Estimates for ideal, clean interfaces

crystal	functional	remark	ideal work of separation [J/m²]
film of ZrPtGe (001) on Pr2O2Te (101)	ML-r2SCAN+rVV10	this method failed a lab check: work of separation	1.3
Pnnm RuAs2(101) on Fd-3m Si(100)	ML-r2SCAN+rVV10	-	2.3
film of Pt2Ge3 (001) on V3Ge (100)	ML-r2SCAN+rVV10	-	3.2
film of La2Sn2O7 (100) on TiO2 (112) (I4_1/amd)	ML-r2SCAN+rVV10	-	1.5